# ML estimates for real and hypothetical materials (not calculations)

When the (110) surface of Ti2Ni3 [Cmcm] is calculated with ML-r2SCAN, the work function Φ is 3.97 eV.

When the (100) surface of Rb2Cu(H2V2O7)2·2H2O [P-1] (from the bulk band edges) is calculated with ML-r2SCAN, the IP is 6.12 eV.